# Values estimated by a neural network (not simulated directly)

- tetragonal ZnHo2SrO5 (space group I4/mcm, tetragonal), (102) facet, from the bulk band edges: ML-r²SCAN (remark: 4f levels left out) IP 4.98 eV
- amorphous P79Al21 oxynitride with 33% N: ML-r²SCAN+rVV10 (remark: a learned potential made the glass) formation energy -1.97 eV atom⁻¹
- tetragonal Cd5OS4 (space group I-4m2, tetragonal), hydrogen at an interstitial site: ML-DD-RSH-CAM (remark: further charges may be stable) transition level ε(0/+) measured from the VBM 2.29 eV
- monoclinic WAlLa2N5 (space group Cc, monoclinic): ML-r²SCAN average linear thermal expansion coefficient at room temperature 6.7 ×10⁻⁶ K⁻¹
- Mo5N4 (space group Cmmm): ML-HSE estimated band-gap energy 0.00 eV
- orthorhombic InZn5Pt6 (space group Immm, orthorhombic): ML-r²SCAN shear modulus 69 GPa
- hexagonal SnCuCe3S7 (space group P63, hexagonal), antisite sulfur on the cerium sublattice, growth conditions giving the lowest defect formation energy: ML-r²SCAN with HSE06 band edges (remark: further charges may be stable) defect formation energy with EF halfway between the VBM and CBM 2.03 eV
- InMoVF6 (space group C2/c): ML-r²SCAN+U and HSE06 static dielectric constant κ 8.7
- amorphous magnesium phosphorus silicon oxide (P/(Mg+P+Si) = 0.33, Si/(Mg+P+Si) = 0.05): ML-r²SCAN (remark: a learned potential made the glass) static relative permittivity εr 7.46
- a-Si0.9B0.1O1.95/4H-SiC: ML-r²SCAN with hybrid band edges (remark: a learned potential made the glass; this method failed a lab check) ΔEc (barrier for electrons) 3.19 eV
- Ti3Pd5/zinc selenide (110) metal-semiconductor junction: ML-r²SCAN interfacial energy per unit area (γ_int) 0.48 J/m^2
- monoclinic CaMg2C3O9 (space group Cc, monoclinic): ML-r²SCAN shear modulus 42.6 GPa